# Predictions of a model fitted to DFT

We ran ML-r2SCAN on the monoclinic Ba2CdO3(221) surface (#15) (from the bulk band edges) and found that its VBM depth below vacuum is 3.91 eV.

We ran ML-r2SCAN on the monoclinic RbBe4(GdS3)3(101) surface (#13) (from the bulk band edges) and found that its VBM depth below vacuum is 5.81 eV.

We ran ML-HSE06 on the tetragonal Cs2Ca2BiAs(101) surface (#99) (from the bulk band edges) and found that its VBM depth below vacuum is 2.78 eV.

We ran ML-r2SCAN on the rhombohedral SrPuN2(11-23) surface (#166) (from the bulk band edges) and found that its VBM depth below vacuum is 2.39 eV.

We ran ML-r2SCAN on the monoclinic Y2ScAlS6(001) surface (#14) (from the bulk band edges) and found that its VBM depth below vacuum is 6.04 eV.

When the rhombohedral ordered Ga1.5In0.5O3(0001) surface (#148) (from the bulk band edges) is calculated with ML-r2SCAN, the VBM depth below vacuum is 6.87 eV.

We ran ML-r2SCAN+rVV10 on the (10-14) surface of KHoS2 (R-3m) (from the bulk band edges) (remark: 4f levels left out) and found that its VBM depth below vacuum is 5.09 eV.

When the (201) surface of BaZrF6 (Cmme) (from the bulk band edges) is calculated with ML-HSE06, the VBM depth below vacuum is 10.39 eV.

When the monoclinic In5Al2O12(20-1) surface (#5) (from the bulk band edges) is calculated with ML-r2SCAN+U, the VBM depth below vacuum is 6.76 eV.

When the monoclinic Ho3TaAlSn4Sb3O24(011) surface (#14) (from the bulk band edges) is calculated with ML-r2SCAN+rVV10 (remark: 4f levels left out), the VBM depth below vacuum is 7.52 eV.

When the rhombohedral ordered Mg0.5Cd0.5Se0.5S0.5(11-23) surface (#160) (from the bulk band edges) is calculated with ML-r2SCAN+rVV10, the VBM depth below vacuum is 5.95 eV.

When the tetragonal AgCu2TaSe4(100) surface (#111) (from the bulk band edges) is calculated with ML-HSE06, the VBM depth below vacuum is 4.99 eV.